# Surrogate-model predictions (not first-principles results)

zinc calcium oxide ZnCa4O8 in R-3m, #166 | ML-HSE06, on the structure from r2SCAN+U | electronic dielectric constant: 3.2
Ta in Im-3m, dilute Mg solute | ML-r²SCAN | solution energy referenced to the solute's elemental chemical potential: 1.2 eV
Sr6La2Cu3Ag2Pt in Cmme | ML-r²SCAN | bulk elastic modulus: 30 GPa
Mn2Ti2Tl7 in C2/m | ML-r²SCAN | bulk elastic modulus: 50 GPa